The (010) face of potassium copper sulfide (KCuS$_2$) in Pnnm was studied in ML-r2SCAN meta-GGA, where its ionization energy equals 3.93 eV.
The (01$\bar{1}$1) face of scandium aluminum iron sulfide (Sc$_4$Al$_2$Fe$_3$S$_{12}$) in R3m was studied in ML-r²SCAN+rVV10, where its ionization energy equals 4.81 eV.
The (101) face of gadolinium tantalum oxide (GdTa$_3$O$_9$) in P2$_1$/m was studied in ML-r²SCAN+U+rVV10, where its ionization energy equals 7.19 eV.
Within ML-r²SCAN+rVV10, a FrBaPS$_4$(001) slab in P2$_1$/m is found to have an ionization energy of 4.35 eV.
an ErBO$_3$(110) slab in C2/c was studied in ML-r²SCAN+rVV10 (remark: 4f levels left out), where its ionization energy equals 6.55 eV.
a MgSi(BO$_3$)$_2$(110) slab in P$\bar{4}$3n was studied in ML-r2SCAN meta-GGA, where its ionization energy equals 7.58 eV.
Within ML-r²SCAN+rVV10, the (20-1) surface of CuFe2HfC2O4F12 in C2/c is found to have an ionization energy of 8.33 eV.
The (1-10) surface of BaPbO3 in P-1 was studied in ML-r2SCAN meta-GGA, where its ionization energy equals 5.07 eV.
Within ML-r2SCAN meta-GGA, a CaYHgSbTe$_2$(21$\bar{4}$) slab in Pm is found to have an ionization energy of 4.65 eV.
The (1-10) surface of Ga7Ru(BF4)8 in P1 was studied in ML-r²SCAN+rVV10, where its ionization energy equals 6.24 eV.
Within ML-r²SCAN+U, a HfTi$_3$SiAg$_2$O$_{11}$(110) slab in C2/c is found to have an ionization energy of 6.56 eV.
Within ML-r2SCAN meta-GGA, the (114) face of copper aluminum oxide (Cu$_3$AlO$_6$) in I4/m is found to have an ionization energy of 6.64 eV.
an Al$_8$CON$_6$(100) slab in Pmn2$_1$ was studied in ML-r²SCAN+D4, where its ionization energy equals 5.15 eV.
a CaSO$_4$(110) slab in I2$_1$3 was studied in ML-r2SCAN meta-GGA, where its ionization energy equals 7.52 eV.
a NdOF(111) slab in P$\bar{4}$2$_1$m was studied in ML-r²SCAN+D4 (remark: 4f levels left out), where its ionization energy equals 5.83 eV.
Within ML-r2SCAN meta-GGA, a LiMgBO$_3$(11$\bar{2}$0) slab in P$\bar{6}$ is found to have an ionization energy of 5.52 eV.